Estimated by a model fitted to DFT

{"formula": "4H-silicon carbide", "case": "Ge at the C position next to I at the Si position", "xc": "ML-hybrid DFT (HSE06)", "E_bind (isolated defects minus complex) for Ge_C (q = 0) + I_Si (q = +1) ⇌ (Ge_C-I_Si) (q = +1) [eV]": 0.46}